Surrogate-model predictions

When Cu(110) on a LiI(111) substrate is calculated with surrogate r²SCAN+rVV10 (remark: this method failed a lab check: work of separation), the ideal work of separation is 0.8 J m⁻². When CsHgF3(100) on a KPrO2(10-14) substrate is calculated with surrogate r²SCAN+rVV10, the ideal work of separation is 1.7 J m⁻². When Ca3SiO(001) on a KO(110) substrate is calculated with surrogate r²SCAN+rVV10, the ideal work of separation is 1.2 J m⁻². When LiGa(111) on a RbLaO2(0001) substrate is calculated with surrogate r²SCAN+rVV10 (remark: this method failed a lab check: work of separation), the ideal work of separation is 0.3 J m⁻². We ran surrogate r²SCAN+rVV10 on Fm-3m Ar(111) on Pmn21 Cu2MgSiS4(010) and found that its ideal work of separation is 0.2 J m⁻². We ran surrogate r²SCAN+rVV10 on CuAu(101) on MoC(10−11) (tungsten carbide structure) (remark: this method has passed no lab check, and failed one on pairs that react) and found that its ideal work of separation is 2.8 J m⁻². When Pnnm NiSb2(110) on R-3m NaTmS2(10-14) is calculated with surrogate r²SCAN+rVV10 (remark: this method failed a lab check: work of separation), the ideal work of separation is 1.1 J m⁻². We ran surrogate r²SCAN+rVV10 on HoRh(111) on a Mo5Si3(110) substrate and found that its ideal work of separation is 3.9 J m⁻². When ZrS(001) on a HfB12(100) substrate is calculated with surrogate r²SCAN+rVV10, the ideal work of separation is 2.2 J m⁻². When Pb(111) on TaC(001) (rock salt structure) is calculated with surrogate r²SCAN+rVV10 (remark: this method has passed no lab check, and failed one on pairs that react), the ideal work of separation is 1 J m⁻². We ran surrogate r²SCAN+rVV10 on RbLuSe2(11-20) on a GaS(0001) substrate and found that its ideal work of separation is 0.3 J m⁻². We ran surrogate r²SCAN+rVV10 on Mo3B2(110) on a NbSe2(0001) substrate and found that its ideal work of separation is 2.4 J m⁻².